Machine-learning estimates, not calculations

crystal & symmetry & system & method & migration barrier [eV] \\
\hline
bixbyite yttrium sesquioxide & Ia-3 & As_i migration, q=+5 & ML-estimated DFT-r2SCAN & 2.14 \\